crystal	symmetry	theory	remark	result
melt-quenched amorphous 60.9Al$_{2}$O$_{3}$·13Nb$_{2}$O$_{5}$·26.1HfO$_{2}$	-	ML-r2SCAN+rVV10	a learned potential made the glass	energy of formation -3.24 eV/atom
NiPtS$_{2}$Cl$_{2}$	R-3m, rhombohedral	ML-r2SCAN+rVV10	-	electron band mass 0.95 m_e